These calculated values have been blurred a little, so none is exact

Within approximate HSE06, the 1NN complex of the C-on-N substitution with a vacancy left by a missing O atom in sinoite (Si2N2O) (remark: at or just beyond a band edge in HSE06) is found to have a ε(-2/-3) above the valence band maximum of 6.43 eV.

Within approximate HSE06, the C_O-Ca_Hf pair in monoclinic HfO2 (remark: the host may rearrange around C_O–Ca_Hf(+1)) is found to have a transition level above valence band (+1/0) of 3.76 eV.

Within approximate HSE06, the nearest-neighbour pair of P occupying one C site and the V_Si defect in 4H-SiC (P63mc) (remark: P_C–v_Si(-1) can rearrange into a lower defect; P_C–v_Si can rearrange into a lower defect) is found to have a transition level above valence band (-1/-2) of 2.39 eV.

Within approximate HSE06, the C-on-B substitution adjacent to Mg substituting for B in h-BN (remark: C_B–Mg_B(-2) has rearranged away from the named sites) is found to have a thermodynamic 0/-2 level above the valence band of 4.78 eV.

Zn on In's site next to interstitial F in bixbyite In2O3 (Ia-3) was studied in approximate HSE06 (remark: Zn_In–F_i can rearrange into a lower defect), where its ε(-1/-2) referenced to the valence band edge equals 1.56 eV.

Within approximate HSE06, a single Ca atom replacing Ga and a single Li interstitial on neighbouring sites in beta-Ga2O3 (C2/m) is found to have a +1/0 ionization level above the VBM of 0.58 eV.

A V_N vacancy in wurtzite GaN was studied in approximate HSE06, where its ε(+3/+1) above the valence band maximum equals 0.22 eV.

Interstitial F in the first coordination shell of a vacancy on the Ca sublattice in cubic CaF2 was studied in approximate HSE06, where its transition level above valence band (-1/-2) equals 2.2 eV.

A complex of nitrogen in place of one oxygen atom and titanium substituting for hafnium in HfZrO4 (Pc) (an ordered alloy) was studied in approximate HSE06, where its +1/-1 thermodynamic level (from VBM) equals 1.98 eV.

Within approximate HSE06, Ca on the Al sublattice paired with an empty Al lattice site at nearest-neighbour distance in alpha-Al2O3 (R-3c) (remark: Ca_Al–v_Al(-4) may not be converged; Ca_Al–v_Al can rearrange into a lower defect) is found to have a -3/-4 level relative to the VBM of 3.44 eV.

The W_Mo-V_Mo pair in molybdenite (MoS2) (P63/mmc) was studied in approximate HSE06, where its ε(0/-1) above the valence band maximum equals -0.17 eV.

A W_In substitution in InGaZnO4 (P2/m) (an ordered alloy) was studied in approximate HSE06, where its ε(+2/+1) above the valence band maximum equals 2.33 eV.